Machine-learning estimates, not calculations

Ce(001) deposited on MnP-structured PtSi(011) by estimated r2SCAN+rVV10 (remark: this method has passed no lab check, and failed one on pairs that react) => work of separation (WoS) 3.31 J/m2
hexagonal Er(10-10)/rhombohedral B6O(01-12) by estimated r2SCAN+rVV10 (remark: this method failed a lab check: work of separation) => work of interfacial separation 4.04 J/m2
cubic Nb3Au(100)/cubic ZrW2(110) by estimated r2SCAN+rVV10 => work of interfacial separation 4.99 J/m2
P63/mmc Ta2AlC(0001) on F-43m BN(111)A by estimated r2SCAN+rVV10 (remark: this method failed a lab check: work of separation) => work of interfacial separation 4.54 J/m2
orthorhombic YSi(001)/cubic Fe3Al(100) by estimated r2SCAN+rVV10 => work of interfacial separation 2.73 J/m2
cubic ScPt(110)/hexagonal SrPd5(0001) by estimated r2SCAN+rVV10 => work of interfacial separation 3.71 J/m2
Pm-3m YAg(110) on Cmc21 Ge2ON2(110) by estimated r2SCAN+rVV10 (remark: this method failed a lab check: work of separation) => work of interfacial separation 3.22 J/m2
cubic V(111)/cubic HfMo2(111) by estimated r2SCAN+rVV10 => work of interfacial separation 5.58 J/m2
Pnma ZrGe(110) on Fm-3m Rb2Se(110) by estimated r2SCAN+rVV10 (remark: this method failed a lab check: work of separation) => work of interfacial separation 1.07 J/m2
monoclinic TaAs2(20-1)/tetragonal ZnCN2(110) by estimated r2SCAN+rVV10 (remark: this method failed a lab check: work of separation) => work of interfacial separation 0.67 J/m2
cubic LaSn3(110)/monoclinic Nb2Se(100) by estimated r2SCAN+rVV10 => work of interfacial separation 1.46 J/m2
cubic Rb2S(110)/cubic GaN(110) by estimated r2SCAN+rVV10 => work of interfacial separation 0.89 J/m2